Learned estimates of DFT results for possibly hypothetical materials (not first-principles results).

With ML-DFT (r2SCAN), we obtain for Sc$_{2}$LaLi$_{3}$Se$_{6}$ (space group P-3m1) a m$_{h}$ of 0.66 mₑ.
With ML-r²SCAN+U, averaged at 300 K, we obtain for Sr3Ga4CoPtO12 (space group R3) an average hole effective mass of 13.9 mₑ.